Task: estimate the ML-r2SCAN result for Mg in W at 850 K.
Answer: free energy of grain boundary segregation -0.73 eV

Q: What does ML-r2SCAN+rVV10 give for a-Hf₀.₆₉P₀.₁₈Si₀.₁₃O₂.₀₉ (remark: a learned potential made the glass)?
A: The Young's modulus is 107 GPa.

Task: estimate the ML-RPBE result for rhombohedral Pd₂CuSi₄(101̄4) (space group No. 166).
Answer: E_ads(S) from RPBE -0.84 eV

Q: What does ML-r2SCAN+rVV10 give for 1L-Bi₂Se₃ in contact with Bi(011̄2)?
A: The work per unit area to rigidly separate the interface is 0.35 J/m^2.

Q: What does ML-r2SCAN+rVV10 with HSE06 band edges give for 1L-BiOI in contact with Cu₃Au(111) (remark: this method failed a lab check)?
A: The n-type Schottky barrier is -0.45 eV.

Task: estimate the ML-r2SCAN with HSE06 band edges result for a W dopant on a Nb site in rhombohedral Li₇NbO₆ (space group No. 146) (remark: further charges may be stable).
Answer: (0/-) level relative to the valence band maximum 4.73 eV

Q: What does ML-r2SCAN+rVV10 and PBEsol+U give for monoclinic Pt₅Hf₄SnS₂₀ (space group No. 10)?
A: The ε(0) is 15.2.

Task: estimate the ML-HSE06 on a learned potential's paths result for O migration by the interstitial mechanism in Sr3Zr2O7 (space group Cmcm) (path: the easiest).
Answer: diffusion barrier 1.17 eV

Task: estimate the ML-r2SCAN result for Ba8ZrCu4Sn2P3 (space group P42/mnm).
Answer: plasma energy ħω_p 1.30 eV

Task: estimate the ML-r2SCAN result for AgBe2InTe4 (space group I-42m).
Answer: ΔE_f -0.36 eV atom⁻¹

Task: estimate the ML-r2SCAN+rVV10 result for a-Ge₆₂S₂₅Te₁₃ (remark: a learned potential made the glass).
Answer: mass density ρ_m 4.60 g/cm^3

Q: What does ML-r2SCAN, with HSE06's ε∞ give for orthorhombic MnVO₃ (space group No. 63)?
A: The ε(0) is 9.0.

Q: What does ML-r2SCAN give for monoclinic La₆Pt₂C (space group No. 14)?
A: The bulk modulus is 45.4 GPa.

Task: estimate the ML-r2SCAN result for Pb7Mn2Si6O21 (space group R3c).
Answer: r2SCAN high-frequency relative permittivity 3.89

Task: estimate the ML-r2SCAN result for the (110) surface of Hf4Ta2Si3Rh3 (space group P42/n).
Answer: E_surf 2.29 J/m^2

Q: What does ML-r2SCAN give for VRh6Pt (space group P-6m2)?
A: The predicted band-gap energy is 0.00 eV.